A fitted model's guesses

Calculations on orthorhombic GeSe (100)/hexagonal TlInS<sub>2</sub> (0001) with ML-r2SCAN+rVV10 with HSE06 band edges yield a VBO (GeSe relative to TlInS<sub>2</sub>) of -0.48 eV. Calculations on orthorhombic CaTiO<sub>3</sub> (010)/tetragonal BaTiO<sub>3</sub> (100) with ML-r2SCAN+rVV10 with HSE06 band edges yield a VBO (CaTiO<sub>3</sub> relative to BaTiO<sub>3</sub>) of -0.31 eV. Calculations on B1 KI (100)/cubic Ge (110) with ML-r2SCAN+rVV10 with HSE06 band edges yield a VBO (KI relative to Ge) of -2.27 eV. Calculations on Ama2 Sr2GeSe4(100) on I-42d CuInS2(110) with ML-r2SCAN+rVV10 with HSE06 band edges yield a VBO (Sr<sub>2</sub>GeSe<sub>4</sub> relative to CuInS<sub>2</sub>) of -0.95 eV. With ML-r2SCAN+rVV10 with HSE06 band edges, we obtain for Pnma LaYO3(100) on I-42d AgAlS2(101) a VBO (LaYO<sub>3</sub> relative to AgAlS<sub>2</sub>) of -1.51 eV. With ML-r2SCAN+rVV10 with HSE06 band edges, we obtain for rhombohedral KPrS<sub>2</sub> (0001)/cubic BaSnO<sub>3</sub> (100) (remark: 4f levels left out) a VBO (KPrS<sub>2</sub> relative to BaSnO<sub>3</sub>) of 1.94 eV. With ML-r2SCAN+rVV10 with HSE06 band edges, we obtain for rhombohedral Bi<sub>2</sub>Te<sub>2</sub>S (0001)/tetragonal MgH<sub>2</sub> (100) a VBO (Bi<sub>2</sub>Te<sub>2</sub>S relative to MgH<sub>2</sub>) of 1.72 eV. With ML-r2SCAN+rVV10 with HSE06 band edges, we obtain for Ruddlesden-Popper Ba<sub>2</sub>ZrS<sub>4</sub> (001)/cubic Si (100), lattice match 2 a VBO (Ba<sub>2</sub>ZrS<sub>4</sub> relative to Si) of -1.68 eV. With ML-r2SCAN+rVV10 with HSE06 band edges, we obtain for F-43m ZnTe(110) on R-3m RbHoO2(10-14) (remark: 4f levels left out) a VBO (ZnTe relative to RbHoO<sub>2</sub>) of 1.15 eV. With ML-r2SCAN+rVV10 with HSE06 band edges, we obtain for P21/m HfSe3(101) on P63/mmc BN(0001) a VBO (HfSe<sub>3</sub> relative to BN) of 1.33 eV. Calculations on P21/c ZrO2(111) on F-43m SiC(111)A, fit 3 with ML-r2SCAN+rVV10 with HSE06 band edges yield a VBO (ZrO<sub>2</sub> relative to SiC) of -2.39 eV. With ML-r2SCAN+rVV10 with HSE06 band edges, we obtain for tetragonal CsAuCl<sub>3</sub> (112)/orthorhombic Ca<sub>2</sub>Si (001) a VBO (CsAuCl<sub>3</sub> relative to Ca<sub>2</sub>Si) of -0.99 eV. With ML-r2SCAN+rVV10 with HSE06 band edges, we obtain for rhombohedral CaSnF<sub>6</sub> (01-12)/cubic CdTe (110) a VBO (CaSnF<sub>6</sub> relative to CdTe) of -5.83 eV. With ML-r2SCAN+rVV10 with HSE06 band edges, we obtain for α-Zn<sub>2</sub>SiO<sub>4</sub> (21-31)/rhombohedral YOF (0001) a VBO (Zn<sub>2</sub>SiO<sub>4</sub> relative to YOF) of -0.21 eV. Calculations on cubic KCl (100)/hexagonal MgTe (11-20), lattice match 3 with ML-r2SCAN+rVV10 with HSE06 band edges yield a VBO (KCl relative to MgTe) of -2.85 eV. Calculations on tetragonal InGaAs<sub>2</sub> (100) [zincblende (110)]/cubic RbGeI<sub>3</sub> (110) with ML-r2SCAN+rVV10 with HSE06 band edges yield a VBO (InGaAs<sub>2</sub> relative to RbGeI<sub>3</sub>) of -0.25 eV.